1. (11-22) In3Ni4Te12Rh4 surface (P-3m1, No. 164): ML-r2SCAN+rVV10 workfunction 4.72 eV
2. monolayer α-In2Se3 (tetrahedral In down) on Ru(11-20): ML-r2SCAN+rVV10 rigid work of separation 4.91 J/m^2
3. VTe2/1L-ZrS3 junction: ML-r2SCAN+rVV10 rigid work of separation 0.30 J/m^2
4. InZn2Pd (Cmcm, No. 63): ML-DFT-r2SCAN shear elastic modulus 33.0 GPa
5. a-Zr28.7Al11.7O29.2N30.4: ML-r2SCAN+rVV10 (remark: a learned potential made the glass) ΔE_form -2.48 eV atom⁻¹
6. amorphous Si46Sr28Ta26 oxynitride with 29% N: ML-DFT-HSE06 (remark: a learned potential made the glass) estimated Eg including tail states 3.76 eV
7. Hg0.125Zn0.875S0.3125Se0.6875/Al0.5Ga0.5As0.625P0.375 on Ge(110): ML-HSE06 + SOC (remark: this method failed a lab check) VBM of Hg0.125Zn0.875S0.3125Se0.6875 relative to Al0.5Ga0.5As0.625P0.375 -0.61 eV
8. Ta4Zr8Si8Ge (Pm, No. 6): ML-r2SCAN, quasi-harmonic to first order r²SCAN orientation-averaged coefficient of linear thermal expansion at 300 K 7.0 10⁻⁶/K